Machine-learning estimates for possibly hypothetical materials.

formula  space group  functional  m_e* [m_0]
MnGd2Se4 (manganese gadolinium selenide)  Fd-3m  ML-r²SCAN+rVV10  0.60
In6Mg3Sb8Se16S8  P-1  ML-r²SCAN+rVV10  0.42
CuMg14BS16  I-42m  ML-r²SCAN+rVV10  0.43
BiCo2GaS6 (bismuth cobalt gallium sulfide)  P2_1/m  ML-r²SCAN+rVV10  1.28